Predictions of a model fitted to DFT for possibly hypothetical materials:

When potassium tin iodide (K2SnI6) (space group #15) is calculated with ML-r2SCAN, the low-frequency dielectric constant is 8.
We ran ML-r2SCAN on C16H11NO3 (space group P-1) and found that its low-frequency dielectric constant is 4.2.
When PbMnGa4Se8 (space group P-4) is calculated with ML-r2SCAN+rVV10 and HSE06, the low-frequency dielectric constant is 14.
When C3H8OIn2 (space group #43) is calculated with ML-r2SCAN and r2SCAN+rVV10, the low-frequency dielectric constant is 5.4.
We ran ML-PBEsol+U on magnesium cobalt iron oxide (MgCoFeO4) (space group #20) and found that its low-frequency dielectric constant is 15.
When Ca2O8Si3 (space group #12) is calculated with ML-r2SCANh, the low-frequency dielectric constant is 10.
We ran ML-HSEsol on Cl2MgO2Sr2 (space group #2) and found that its low-frequency dielectric constant is 10.
When CdAl2SeS3 (space group P1) is calculated with ML-r2SCAN and HSE06, the low-frequency dielectric constant is 8.
When KErTi2O6 (space group Pmn21) is calculated with ML-r2SCAN+rVV10, the low-frequency dielectric constant is 59.
We ran ML-PBE0 on strontium zinc oxide (SrZn2O3) (space group #71) and found that its low-frequency dielectric constant is 23.
When CsK3NbO5Sb (space group #26) is calculated with ML-HSE06, the low-frequency dielectric constant is 8.
We ran ML-r2SCAN on calcium aluminum oxide (Ca2Al2O5) (space group #147) and found that its low-frequency dielectric constant is 10.
We ran ML-r2SCAN on cerium gadolinium zirconium fluoride (CeGd4Zr3F28) (space group #4) and found that its low-frequency dielectric constant is 9.
When AlIMgO6 (space group #163) is calculated with ML-r2SCAN, the low-frequency dielectric constant is 9.
We ran ML-r2SCAN on yttrium aluminum gallium nitride (Y2AlGa2N5) (space group #122) and found that its low-frequency dielectric constant is 18.
When F12Li3OS2Ta3 (space group #9) is calculated with ML-r2SCANh, the low-frequency dielectric constant is 6.2.
We ran ML-r2SCAN on praseodymium aluminum oxide (PrAlO3) (space group #62) and found that its low-frequency dielectric constant is 20.
When PbIrO4 (space group I41/a) is calculated with ML-r2SCAN, the low-frequency dielectric constant is 44.
We ran ML-r2SCAN on gallium thulium oxide (GaTmO3) (space group #5) and found that its low-frequency dielectric constant is 12.
When BaVBiO5 (space group Pnma) is calculated with ML-PBE0, the low-frequency dielectric constant is 15.
We ran ML-r2SCAN on C30H48O (space group #1) and found that its low-frequency dielectric constant is 3.7.
We ran ML-r2SCANh on Al2CaHO7Pa (space group #2) and found that its low-frequency dielectric constant is 14.
We ran ML-HSE06 on LaO12RhTi3Zn3 (space group #148) and found that its low-frequency dielectric constant is 47.
We ran ML-r2SCAN+U and HSE06 on potassium vanadium selenide (K3V2Se8) (space group #5) and found that its low-frequency dielectric constant is 9.